Compound & Space group & Case & Functional & Remark & Result \\
\hline
LuIr3B & Pm-3m & (111) surface & ML-r²SCAN+rVV10 & - & surface energy 2.7 J/m² \\
P63/mmc AuSn(10-10) on R-3m Bi2Se3(0001) & - & - & ML-r²SCAN+rVV10 with HSE06 band edges & this method failed a lab check & electron barrier -0.9 eV \\
Pm$\bar{3}$m SrZrO$_{3}$(110)/Pna2$_{1}$ CdP$_{2}$(100) heterointerface & - & - & ML-r²SCAN+rVV10 with HSE06 band edges & - & valence offset (film less substrate) -2.4 eV \\
BiGa$_{9}$ & P2$_{1}$/m & - & ML-HSE06 & - & energy of formation 0.1 eV per atom \\
1L-WS$_{2}$/RhTe$_{2}$ & - & - & ML-r²SCAN+rVV10 with HSE06 band edges & this method failed a lab check & electron barrier 1.1 eV \\
C$_{12}$H$_{12}$CoS & C2 & (4 0 $\bar{1}$) slab & ML-r²SCAN+rVV10 & - & surface energy 0.1 J/m² \\
Mg$_{2}$CdCl$_{6}$ & P$\bar{3}$1m & - & ML-HSE06+D3 & - & predicted band gap 5.8 eV \\
In$_{x}$Ga$_{1-x}$As (x = 0.25)–GaAs$_{1-x}$Sb$_{x}$ (x = 0.25) heterointerface on In$_{0.25}$Al$_{0.75}$As(001) & - & - & ML-HSE06+SOC & this method failed a lab check & hole barrier from the first layer into the second -0.2 eV \\
Ge$_{4}$Bi$_{6}$As$_{10}$Rh$_{15}$ & P2$_{1}$/c & - & ML-r2SCAN & - & energy of formation -0.4 eV per atom \\
Na$_{2}$Cr$_{2}$SnS$_{6}$ & C2/m & antisite Cr on the S sublattice & ML-HSE06 & further charges may be stable & transition level above valence band (0/-1) 1.8 eV \\
VCuSn$_{4}$ & P4/mcc & - & ML-r2SCAN & - & plasma frequency 3.4 eV \\
1L-α-In$_{2}$Se$_{3}$ (tetrahedral In down)/Mo(110) & - & - & ML-r²SCAN+rVV10 with HSE06 band edges & this method failed a lab check & electron barrier 0.5 eV \\
RhSCl & P6$_{3}$mc & - & ML-GW (G₀W₀@r²SCAN) & - & predicted band gap 2.2 eV \\
Fm$\bar{3}$m ScAs(100) on I$\bar{4}$2d CaGeN$_{2}$(100) & - & - & ML-r²SCAN+rVV10 with HSE06 band edges & this method failed a lab check & electron barrier 2.2 eV \\
PAu & Pbcn & - & ML-r²SCAN+D4 & - & energy of formation -0.1 eV per atom \\
SrSn$_{x}$Ti$_{1-x}$O$_{3}$ (x = 0.25)–KTaO$_{3}$ heterointerface on NaTaO$_{3}$(001) & - & - & an ML model of a dielectric-dependent hybrid+SOC & this method failed a lab check & hole barrier from the first layer into the second 0.2 eV \\
Ra$_{2}$CePdO$_{6}$ & Fm$\bar{3}$m & - & ML-HSE06 & - & predicted band gap 3.1 eV \\
SrZrO$_{3}$–KTaO$_{3}$ heterointerface on AgTaO$_{3}$(001) & - & - & an ML model of a dielectric-dependent hybrid+SOC & this method failed a lab check & electron barrier from the first layer into the second -1.9 eV \\
melt-quenched amorphous Se$_{0.41}$Ge$_{0.34}$Te$_{0.13}$As$_{0.12}$ & - & - & ML-r²SCAN+rVV10 & a learned potential made the glass & formation energy -0.1 eV/atom \\
Ni$_{5}$Ga$_{3}$ contact on SiGe(110) & - & - & ML-r²SCAN with HSE06 band edges & this method failed a lab check & electron barrier 0.6 eV \\
Pm$\bar{3}$m Ti$_{3}$AlC(100) on Cmce BaSiN$_{2}$(010) & - & - & ML-r²SCAN+rVV10 with HSE06 band edges & this method failed a lab check & electron barrier 2.8 eV \\
P6$_{3}$/mmc AuSn(10$\bar{1}$1) covered by Fm$\bar{3}$m Rh(110) & - & - & ML-r²SCAN+rVV10 & this method failed a lab check & work of separation 3.6 J/m² \\
1L-WSSe (S side down)/Ag(100) & - & - & ML-r²SCAN+rVV10 with HSE06 band edges & this method failed a lab check & electron barrier 0.4 eV \\
Si$_{5}$CoIn$_{2}$ & P4/mmm & - & ML-r2SCAN & - & shear modulus 35 GPa \\